Estimated by a model fitted to DFT

{"formula": "monoclinic HfO2", "case": "Be at a Hf site paired with a H interstitial", "xc": "ML-predicted HSE06", "remark": "shallow levels aren't counted", "-1/-3 ionization level above the VBM [eV]": 4.82}